Compound & Space group & Method & Result \\
\hline
WAg$_3$ & Cmcm & ML-PBEsol + SOC & intrinsic resistivity at 300 K 11 uOhm cm \\
YRhPdGe2 & P4/nmm & ML-r2SCAN meta-GGA & estimated E$_g$ 0.0 eV \\
Zn$_2$Au$_7$Ag & I4/mmm & ML-r2SCAN meta-GGA & elastic shear modulus 19 GPa \\
K2Rb2RuW2F13 & P-3m1 & ML-r2SCAN+U & estimated E$_g$ 1.4 eV \\
Co4Ni2Cu11 & R-3m & ML-r2SCAN meta-GGA & incompressibility 180 GPa \\
GaHo$_4$Pt$_3$Cs (10-12) surface & P6/mmm & ML-r2SCAN+rVV10 & work function Φ 2.9 eV \\
IrSn$_2$CoO$_8$ & P2/m & ML-HSE06 hybrid DFT & estimated E$_g$ 1.0 eV \\
GaBeAsTe & P2$_1$ & ML-r2SCAN+rVV10 & electron band mass 0.4 mₑ \\